Task: estimate the ML-r2SCAN on a learned potential's paths result for oxygen diffusion via vacancies in hexagonal O [#194] (path: the easiest).
Answer: activation barrier for hopping 0.61 eV

Task: estimate the ML-r2SCAN meta-GGA result for tetragonal W5Sn2CoNb5Ta6 [#139].
Answer: K0 202 GPa

Task: estimate the ML-r2SCAN+rVV10 result for melt-quenched amorphous In2O3-SiO2-SnO2 (molar ratio 42.9:42.9:14.3) (remark: a learned potential made the glass).
Answer: ΔE_form -2.16 eV per atom

Task: estimate the ML model of the study of adsorption in HSE06+D4 (starting from r2SCAN's structures) result for a monoclinic CdFeAgTe3(010) slab [#8].
Answer: adsorption energy of hydrogen from HSE06 with the D4 dispersion correction 0.63 eV

Task: estimate the ML-r2SCAN with HSE06 band edges result for gallium at the boron position in tetragonal Ca3BN3 [#123] (in the growth that favours it most) (remark: further charges may be stable).
Answer: defect formation energy E^f for a mid-gap Fermi level 1.61 eV

Q: What does ML-r2SCAN meta-GGA give for crystalline W3Zr on amorphous HfO2 (remark: a learned potential made the glass; this method failed a lab check)?
A: The effective metal work function is 3.72 eV.

Task: estimate the ML-r2SCAN meta-GGA result for LaSn3 in contact with 6H-SiC(000-1).
Answer: interface energy per unit area 1.47 J/m^2

Q: What does ML-r2SCAN with HSE06 band edges give for HfMo2 in contact with InGaP2(001) (remark: this method failed a lab check)?
A: The φBn is 0.71 eV.